A: AlIn2GaAs4 has an ML-estimated Debye temperature of 297 K.
A: DyPd2Sb [Fm-3m, cubic] has an ML-estimated lattice parameter a of 5.96 Å.